| crystal | symmetry | method | density-of-states mass of conduction electrons [m_0] |
|---|---|---|---|
| BiN2F5 | Immm | ML-r2SCAN+rVV10 | 1.79 |
| C4H6CdN8 | I41/a | ML-r2SCAN+rVV10 | 3.1 |
| Ge2H6FCuO7 | P21/c | ML-r2SCAN+rVV10 | 3.4 |
| sodium cobalt hydride Na3Co2H9 | P63/mmc | ML-r2SCAN meta-GGA | 2.7 |
| ordered Cs2LiAl0.5Ga0.5Sb2 | P1 | ML-r2SCAN+rVV10 | 1.34 |
| yttrium gallium oxide Y4Ga2O9 | Pbcn | ML-r2SCAN meta-GGA | 0.48 |
| AgCuHgGeS4 | I-4 | ML-r2SCAN meta-GGA | 0.085 |
| Mg2NdFe3O8 | Pmc21 | ML-r2SCAN+U | 8.1 |
| K2Au2PaTe4 | C2/m | ML-r2SCAN+rVV10 | 5.6 |
| cesium cobalt hydride Cs3Co2H9 | P63/mmc | ML-r2SCAN meta-GGA | 4.5 |
| cadmium tantalum oxide CdTa2O6 | Pnnm | ML-r2SCAN meta-GGA | 1.72 |
| thallium silver palladium fluoride Tl3Ag5PdF17 | P1 | ML-r2SCAN+U | 2.07 |
| KH4Cl5 | I41/a | ML-r2SCAN meta-GGA | 0.50 |
| Gd3GaO6 | Cmc21 | ML-r2SCAN+rVV10 | 0.50 |
| Rb2In2B2P4O16(OH)2 | P-1 | ML-r2SCAN meta-GGA | 0.57 |
| Rb2PoBr2Cl4 | I4/m | ML-r2SCAN+rVV10 | 1.40 |
| BaLa3Cr3GeO12 | Pmmm | ML-r2SCAN+U | 2.21 |
| Ra2CuSbO6 | C2/m | ML-r2SCAN meta-GGA | 9.0 |
| C16H15BO3S2 | P-1 | ML-r2SCAN+rVV10 | 5.7 |
| Mn2O3(OH) | Pm | ML-r2SCAN+U | 4.3 |
| Ba3AlS4I | Pnma | ML-r2SCAN+rVV10 | 0.88 |
| C16H13ClN2O4S | P-1 | ML-r2SCAN+rVV10 | 8.0 |
| sodium chromium fluoride Na3CrF6 | Pna21 | ML-HSE06 hybrid DFT | 5.8 |
| nickel lanthanum sulfide NiLa2S4 | Cm | ML-r2SCAN+U | 2.63 |
| ordered Si0.75Sn0.25PbSeO6 | P-1 | ML-r2SCAN meta-GGA | 1.23 |
| lanthanum vanadium oxide LaV3O9 | P21/m | ML-r2SCAN meta-GGA | 7.8 |
| InAlTe3 | Cmc21 | ML-r2SCAN+rVV10 | 0.69 |
| magnesium selenide MgSe | F-43m | ML-r2SCAN+rVV10 | 0.220 |
| K2LiLuAs2 | Ibam | ML-r2SCAN+rVV10 | 1.59 |
| cesium silver protactinium telluride CsAgPaTe3 | P21/m | ML-r2SCAN+rVV10 | 10.7 |
| C10H8HfN14 | P-1 | ML-r2SCAN+rVV10 | 8.0 |
| Ca4Ni3Te2P2O19 | P-1 | ML-r2SCAN+U | 2.52 |